Estimates, from a fitted model

# ML-estimated band gap [eV]; ML-estimated static relative permittivity
Al$_{5}$Tb$_{3}$S$_{12}$ 3.11, 12.3
Ag$_{2}$YCs$_{3}$F$_{8}$ 4.57, 9.5
Zn$_{0.99}$Mg$_{0.01}$O 3.30, 8.1
Al0.1Cr1.9O3 3.31, 12.4
NaInS$_{1.46}$Se$_{0.54}$ 2.82, 14.7
Dy$_{1.8}$In$_{0.2}$S$_{3}$ 2.44, 18.7
Li0.97Cu0.03H2N 3.75, 6.5
CdIn2Se0.8S3.2 2.16, 11.3
Hf$_{3}$K$_{4}$S$_{14}$ 2.61, 9.9
ErCe$_{6}$SeBrO$_{12}$ 3.17, 15.9
YbSb2Se4 0.63, 55
BiNb$_{2}$TmO$_{8}$ 3.44, 34.9
Pd$_{4}$Gd$_{2}$Ba$_{6}$O$_{17}$ 1.70, 17.7
Sn$_{2}$NCl$_{5}$ 3.25, 8.5
MnCa$_{2}$Ge$_{2}$S$_{7}$ 2.71, 10.9
NCl$_{3}$ 3.74, 3.88
SnRb6C2I2 1.67, 7.8
Sr$_{0.85}$Ca$_{0.15}$Cd$_{2}$P$_{2}$ 1.45, 19.2
Sb$_{2}$S$_{2.81}$Se$_{0.19}$ 1.59, 77
Rb$_{2}$TiTe$_{3}$ 0.92, 12.0
InSb$_{2}$Se$_{4}$I 1.32, 53
NaTl$_{2}$H$_{5}$C$_{6}$O$_{7}$ 3.38, 6.4
Sc2VCoO6 1.45, 19.6
Gd0.06Ce0.94ScO3 3.36, 24.3
Rb$_{2.75}$K$_{0.25}$Nb$_{2}$AsSe$_{11}$ 1.47, 11.2
ErFe0.85Al0.15O3 2.24, 24.3
KTiAsS5 1.53, 18.4
Li2SiTe2S 2.22, 8.6
MgP2O4 6.08, 5.8
LaV$_{0.2}$ZnAs$_{0.8}$O 0.84, 24.1
Mg0.02Zn0.98Te 2.31, 10.1
Mn$_{0.2}$Fe$_{0.8}$CO$_{3}$ 3.39, 8.3